However they are worded, all statements below give machine-learned estimates of the named method's results, not calculations or measurements. Some random noise has been added.

The impurity-modified work of separation that ML-estimated r2SCAN+rVV10 assigns to an overlayer of Pt(111) on PtCoO2(01-12) (delafossite structure) with 9.7 atoms of S per square nanometre at the buried interface (remark: this method has passed no lab check, and failed one on pairs that react) is 1.1 J/m2.
Entry for delafossite-type PtCoO2(01-12) coated with Ir(111), with 4.3e14 N atoms per square centimetre at the boundary (remark: not checked against measurements): ML-estimated r2SCAN relaxed adhesion energy (work per area to split the interface, minimized over which surface keeps the impurity) = 1.32 J/m².
When a defect pair in polar orthorhombic HfO2 with one Sc atom in place of a host Hf atom next to the Ru-on-Hf substitution is treated with ML-estimated HSE06, the neutral-pair binding energy (positive when the pair is more stable than its separate neutral parts) is about 0.8 eV.
The ML-estimated r2SCAN prediction for the dopant segregation energy (positive if the dopant prefers the semiconductor interior to every interface site) of Pd2Ge on SiGe(001) with N on a host lattice site at the interface (remark: an idealized interface) is -1.2 eV.
